# Output of a DFT surrogate for materials that may not exist (not simulated directly)

With ML-r²SCAN, we obtain for Th₂CAs (space group No. 194) a lowest plasmon frequency of 15.0 eV.
With ML-r²SCAN, we obtain for NiLa₂BaSr (space group No. 123) a lowest plasmon frequency of 8.5 eV.
Calculations on Al₇ZnIr₈ (space group No. 221) with ML-r²SCAN yield a lowest plasmon frequency of 22.0 eV.
With ML-r²SCAN, we obtain for HfSc4Ta2Sn7Au2 (space group C2/m) a lowest plasmon frequency of 14.9 eV.